Properties predicted by machine learning for real and hypothetical materials (not simulated directly)

ML-r²SCAN+rVV10 with HSE06 band edges run on P42/mnm CrO2(110) on R-3m Tl2O(0001) (remark: this method failed a lab check) finished: electron barrier = 0.71 eV
ML-r²SCAN+rVV10 with HSE06 band edges run on P-3m1 Mg3Nb6O11(10-10) contacted by Pm-3m ErMg(100), fit 2 (remark: this method failed a lab check; 4f levels left out) finished: electron barrier = 0.45 eV
ML-r²SCAN+rVV10 with HSE06 band edges run on P21/c As2S3(010) contacted by P63/mmc Ta3AlC2(0001) (remark: this method failed a lab check) finished: electron barrier = 1.67 eV
ML-r²SCAN+rVV10 with HSE06 band edges run on P-1 HfZrO4(001) [baddeleyite (001)] contacted by Pm-3m Pd3Sn(100) (remark: this method failed a lab check) finished: electron barrier = 1.81 eV
ML-r²SCAN+rVV10 with HSE06 band edges run on Cmc21 Mg2PN3(100) contacted by Fm-3m TaC(100) (remark: this method failed a lab check) finished: electron barrier = 3.01 eV
ML-r²SCAN+rVV10 with HSE06 band edges run on Fm-3m Ag(110) on I-42m Cu2CdGeSe4(001) (remark: this method failed a lab check) finished: electron barrier = 0.04 eV
ML-r²SCAN+rVV10 with HSE06 band edges run on Pnma Ca2SiO4(010) contacted by P63/mmc TaS2(0001) (remark: this method failed a lab check) finished: electron barrier = 4.57 eV
ML-r²SCAN+rVV10 with HSE06 band edges run on I-4 BAsO4(100) contacted by I41/amd Zr9S2(001) (remark: this method failed a lab check) finished: electron barrier = 1.58 eV
ML-r²SCAN+rVV10 with HSE06 band edges run on Fm-3m Mg2Ge(111) contacted by Fm-3m Ir2P(100) (remark: this method failed a lab check) finished: electron barrier = -0.04 eV
ML-r²SCAN+rVV10 with HSE06 band edges run on P4/mmm CoPt(001) on Cmce Bi2TeO6(010) (remark: this method failed a lab check) finished: electron barrier = 0.32 eV
ML-r²SCAN+rVV10 with HSE06 band edges run on Fd-3m C(110) contacted by Fm-3m Co2MnSi(110) (remark: this method failed a lab check) finished: electron barrier = 4.27 eV
ML-r²SCAN+rVV10 with HSE06 band edges run on P63/mmc BN(0001) contacted by P4/mmm MnGa(001) (remark: this method failed a lab check) finished: electron barrier = 2.01 eV
ML-r²SCAN+rVV10 with HSE06 band edges run on R-3c Cr2O3(01-12) contacted by Pnma Co2Si(101) (remark: this method failed a lab check) finished: electron barrier = 1.90 eV
ML-r²SCAN+rVV10 with HSE06 band edges run on P6/mmm ZrB2(0001) on Immm Li2PdO2(001) (remark: this method failed a lab check) finished: electron barrier = 1.14 eV
ML-r²SCAN+rVV10 with HSE06 band edges run on P63/mmc TlInS2(0001) contacted by P63/mmc Co(0001) (remark: this method failed a lab check) finished: electron barrier = -0.04 eV
ML-r²SCAN+rVV10 with HSE06 band edges run on P63/mcm Zr5Al3C(10-10) on Cmc21 Ca3Ti2O7(100), fit 2 (remark: this method failed a lab check) finished: electron barrier = 0.19 eV
ML-r²SCAN+rVV10 with HSE06 band edges run on I4mm Pb2ZrTiO6(110) [perovskite (100)] contacted by Fd-3m PrMg2(111) (remark: this method failed a lab check; 4f levels left out) finished: electron barrier = 0.20 eV
ML-r²SCAN+rVV10 with HSE06 band edges run on Fm-3m PaN(110) on P42/mnm ZnF2(101), fit 4 (remark: this method failed a lab check) finished: electron barrier = 0.69 eV
ML-r²SCAN+rVV10 with HSE06 band edges run on I4/mmm Cs2MgO2(001) contacted by Pm-3m TiTc(110) (remark: this method failed a lab check) finished: electron barrier = 2.98 eV
ML-r²SCAN+rVV10 with HSE06 band edges run on C2/c CaGa4O7(110) contacted by Cmcm TaB(010) (remark: this method failed a lab check) finished: electron barrier = 0.35 eV
ML-r²SCAN+rVV10 with HSE06 band edges run on Fm-3m IrO2(111) contacted by P6/mmm TaB2(10-11) (remark: this method failed a lab check) finished: electron barrier = 0.89 eV
ML-r²SCAN+rVV10 with HSE06 band edges run on R-3m Cs2O(0001) contacted by I4/mmm NbGa3(112) (remark: this method failed a lab check) finished: electron barrier = 1.71 eV
ML-r²SCAN+rVV10 with HSE06 band edges run on Fm-3m Au(111) on P63/mmc InN(0001) (remark: this method failed a lab check) finished: electron barrier = -0.39 eV
ML-r²SCAN+rVV10 with HSE06 band edges run on R-3m Bi2Te3(0001) contacted by Fd-3m LaRu2(110) (remark: this method failed a lab check) finished: electron barrier = -0.48 eV
ML-r²SCAN+rVV10 with HSE06 band edges run on R-3m ScAlCO(01-12) contacted by Fm-3m TiN(100) (remark: this method failed a lab check) finished: electron barrier = 0.43 eV
ML-r²SCAN+rVV10 with HSE06 band edges run on C2/c BeP2(110) contacted by Fm-3m NiSi2(111) (remark: this method failed a lab check) finished: electron barrier = 0.78 eV
ML-r²SCAN+rVV10 with HSE06 band edges run on Pmc21 InGaN2(010) [wurtzite (10-10)] contacted by P6/mmm ScB2(11-20) (remark: this method failed a lab check) finished: electron barrier = -0.27 eV
ML-r²SCAN+rVV10 with HSE06 band edges run on Fddd TiSi2(001) on Immm LiC(101) (remark: this method failed a lab check) finished: electron barrier = 0.67 eV
ML-r²SCAN+rVV10 with HSE06 band edges run on I4/mmm Sr4P2O(001) contacted by Pnnm NiSb2(101), fit 3 (remark: this method failed a lab check) finished: electron barrier = 0.97 eV
ML-r²SCAN+rVV10 with HSE06 band edges run on Pm-3m AuZn(110) on Fm-3m MgO(100) (remark: this method failed a lab check) finished: electron barrier = 3.96 eV
ML-r²SCAN+rVV10 with HSE06 band edges run on P4/nmm SnO(001) contacted by I41md NbAs(101) (remark: this method failed a lab check) finished: electron barrier = -0.15 eV
ML-r²SCAN+rVV10 with HSE06 band edges run on P63mc BeO(10-10) contacted by Fm-3m Ag(100) (remark: this method failed a lab check) finished: electron barrier = 4.96 eV